Rough figures, taken from calculations and perturbed at random

{"formula": "alpha-quartz silicon dioxide", "sg": "P3_221", "case": "Ga_{Si}–Ga_{Si}", "xc": "approximate HSE06", "remark": "the host may rearrange around Ga_Si–Ga_Si(+1)", "(+/0) level relative to the valence band maximum [eV]": 0.22}
{"formula": "m-hafnium dioxide", "case": "Mg_{Hf}–Sn_{Hf}", "xc": "approximate HSE06", "(2−/4−) level relative to the valence band maximum [eV]": 4.45}
{"formula": "wurtzite gallium(III) nitride", "sg": "P6_3mc", "case": "Al_{Ga}–Be_{Ga}", "xc": "approximate HSE06", "(0/−) level relative to the valence band maximum [eV]": -0.06}
{"formula": "α-aluminium oxide", "sg": "R-3c", "case": "Ga_{Al}–H_{i}", "xc": "approximate HSE06", "remark": "some electrons of Ga_Al–H_i(-2) may be the host's own; Ga_Al–H_i(-3) has rearranged away from the named sites; some electrons of Ga_Al–H_i(-3) may be the host's own", "(2−/3−) level relative to the valence band maximum [eV]": 7.79}